These calculated values have been blurred a little, so none is exact.

The approximate r²SCAN prediction for the free energy of solute segregation to grain boundaries of the Ta(Ge) alloy at 650 K is about -1.20 eV.
Turning to Hf in Al at 650 K, the approximate r²SCAN free energy of solute segregation to grain boundaries amounts to -0.33 eV.
For the free energy of solute segregation to grain boundaries of the Cu(Y) alloy at 450 K, approximate r²SCAN yields about -1.68 eV.
Approximate r²SCAN puts the free energy of solute segregation to grain boundaries for the Pt(Si) alloy at 450 K at -1.5 eV.
For Ga in an hcp Co matrix (T = 750 K), the free energy of solute segregation to grain boundaries at the approximate r²SCAN level of theory is -0.04 eV.
System: the W(Zr) alloy at 650 K; functional: approximate r²SCAN; free energy of solute segregation to grain boundaries: about -1.07 eV.
Within approximate r²SCAN, the free energy of solute segregation to grain boundaries for the Al(Hg) alloy at 500 K comes to -0.43 eV.
